Predictions of a model fitted to DFT for possibly hypothetical materials

| crystal | space group | case | theory | remark | result |
|---|---|---|---|---|---|
| Rh4N13 | C2/m | (010) surface | ML-r²SCAN | - | electron work function 4.52 eV |
| stack with a mixed oxide of gallium (75%) and yttrium (25%) between amorphous SiO2 and amorphous HfO2 | - | - | ML-r²SCAN | a learned potential made the glass; this method failed a lab check; the HfO2 is largely crystalline | gate threshold voltage shift -0.034 V |
| lithiophosphate-structured Li3PO4(010) with a V(110) overlayer | - | - | ML-r2SCAN+rVV10 with HSE06 band edges | - | n-type barrier height 3.20 eV |
| orthorhombic Sn2SrBa3 | Ibam, #72 | - | ML-r²SCAN | - | bulk modulus B 20.8 GPa |
| junction between In0.4375Al0.4375Ga0.125As0.0625Sb0.9375 and In0.25Al0.75As0.125Sb0.875, pseudomorphic on InP(001) | - | - | ML-HSE06 with spin–orbit coupling | this method failed a lab check | CBO (In0.25Al0.75As0.125Sb0.875 relative to In0.4375Al0.4375Ga0.125As0.0625Sb0.9375) 0.03 eV |
| melt-quenched amorphous aluminum silicon lanthanum oxynitride (Si/(Al+Si+La) = 0.42, La/(Al+Si+La) = 0.16, N/(N+O) = 0.18) | - | - | ML-r2SCAN+rVV10 | a learned potential made the glass | E 113 GPa |
| monoclinic Li4Ba2SiCO8 | P2_1/c, #14 | - | ML-HSE06 | - | electronic contribution to the dielectric constant 2.86 |
| orthorhombic Ni6Mo5 | Cmmm, #65 | - | ML-r²SCAN | - | average linear thermal expansivity at T = 300 K 8.2 ×10⁻⁶ K⁻¹ |
| monoclinic GaSmO3 | C2/m, #12 | (100) surface plane | ML-r²SCAN | 4f levels left out | ionisation energy 6.40 eV |
| orthorhombic CdSrK2P2 | Pmc2_1, #26 | phosphorus-on-potassium antisite (PK) | ML-r2SCAN with HSE06 band edges | further charges may be stable | charge-state transition level (−/0) referenced to the VBM 1.03 eV |
| tetragonal GaCo8Ge | P4/m, #83 | - | ML-r²SCAN | - | formation energy from the elements -0.02 eV/atom |
| junction between ZnTe0.3125Se0.6875 and Mg0.125Zn0.875Te, pseudomorphic on In0.75Ga0.25P(001) | - | - | ML-HSE06 with spin–orbit coupling | this method failed a lab check | VBO (ZnSe0.6875Te0.3125 relative to Zn0.875Mg0.125Te) -0.58 eV |
| tetragonal Ru4Sr11KH24O3F | P4/m, #83 | - | ML-r²SCAN | - | formation energy from the elements -1.03 eV/atom |
| junction between Pb0.5Ca0.5HfO3 and Ca0.5Ba0.5SnO3, pseudomorphic on BaZr0.75Hf0.25O3(001) | - | - | an ML model of a dielectric-dependent hybrid with spin–orbit coupling | this method failed a lab check | VBO (Ca0.5Pb0.5HfO3 relative to Ba0.5Ca0.5SnO3) 1.41 eV |
| rhombohedral WSn3O6 | R-3, #148 | - | ML-r2SCANh | without LO-TO splitting | maximum zone-center phonon frequency (no LO-TO splitting) 797 1/cm |
| junction between Ga0.3125In0.6875As and AlSb0.25As0.75, pseudomorphic on GaP(001) | - | - | ML-HSE06 with spin–orbit coupling | this method failed a lab check | CBO (AlAs0.75Sb0.25 relative to In0.6875Ga0.3125As) 0.17 eV |
| monoclinic SnPO3F | P2_1/c, #14 | silicon incorporated on the tin sublattice (SiSn), in the growth that favours it most | ML-r2SCAN+rVV10 with HSE06 band edges | further charges may be stable | E_form (EF at midgap) 3.32 eV |
| a-W0.63Ir0.34Fe0.03 | - | - | ML-r²SCAN | a learned potential made the glass | formation energy per atom 0.14 eV/atom |
| tetragonal AgLiBr4 | I-4, #82 | - | ML-HSEsol | - | predicted band gap 1.36 eV |
| rhombohedral ScCoO3 | R3c, #161 | - | ML-r2SCAN+rVV10 | - | shear modulus μ 104 GPa |
| Ne3LaGePt | F-43m | - | ML-r2SCAN+rVV10 | - | shear modulus μ 15.0 GPa |
| tetragonal CuB2O4 | P4_2/mnm, #136 | - | ML-r2SCAN+U | - | bulk modulus B 219 GPa |
| fcc Pd | - | Ca in dilute solid solution | ML-r²SCAN | - | solution energy relative to the elemental solute -1.88 eV |
| orthorhombic Se5P | Cmmm, #65 | (131) surface plane | ML-r²SCAN | - | electron work function 5.06 eV |